Machine-learning estimates, not calculations

Compound & Space group & Case & Functional & Remark & Result \\
\hline
C54 titanium disilicide & - & titanium-vacancy-assisted migration of titanium-site sulfur & surrogate r2SCAN & - & migration barrier 3.82 eV \\
4H-silicon carbide & - & pair made of gallium substituting for carbon and zinc substituting for silicon & estimated HSE06 & - & binding energy (positive if they attract) (between neutral defects) 2.42 eV \\
zinc blende ZnTe & - & $\mathrm{Cd_{i}}$ diffusion, q=+2 & ML-predicted r2SCAN & - & migration barrier 0.54 eV \\
2H-aluminum nitride & - & pair made of oxygen substituting for nitrogen and zirconium substituting for aluminum & ML-HSE06 & shallow levels aren't counted & transition level above valence band (+2/+1) 3.62 eV \\
monoclinic gallium oxide & - & pair made of titanium substituting for gallium and hydrogen in an interstitial position & surrogate HSE06 & shallow levels aren't counted & transition level above valence band (+2/+1) 3.12 eV \\
h-boron nitride & P6$_{3}$/mmc & pair made of carbon substituting for nitrogen and strontium substituting for boron & ML-estimated HSE06 & - & binding energy (positive if they attract) (C_N(0) + Sr_B(0) → C_N–Sr_B(0)) 1.75 eV \\
quartz (silica) & P3$_{2}$21 & pair made of magnesium substituting for silicon and tellurium substituting for oxygen & surrogate HSE06 & - & binding energy (positive if they attract) (Mg_Si(+1) + Te_O(+2) → Mg_Si–Te_O(+3)) 6.85 eV \\
cubic gallium arsenide & - & pair made of zirconium substituting for gallium and zirconium substituting for gallium & ML-predicted HSE06 & - & binding energy (positive if they attract) (Zr_Ga(+1) + Zr_Ga(+1) + 2 e⁻ → Zr_Ga–Zr_Ga(0)) -0.08 eV \\